# Estimates from a network trained on simulations for known or invented materials

[ML-r2SCAN] Ra₂NiPtO₆ in P3̄m1, No. 164: me* = 3.0 m0
[ML-r2SCAN] Sr₂YNpO₆ in Fm3̄m, No. 225: me* = 14.3 m0